These calculated values have been blurred a little, so none is exact

| formula | system | theory | remark | result |
|---|---|---|---|---|
| m-HfO2 | S on O's site next to Si on Hf's site | approximate HSE06 | a level of S_O–Si_Hf may be missing | binding energy evaluated at mid-gap 1.92 eV |
| α-Al2O3 | first-neighbour pair formed by the O interstitial and C substituting for Al | approximate HSE06 | - | binding energy (positive if they attract) (C_Al(-1) + O_i(-2) → C_Al–O_i(-3)) 2.23 eV |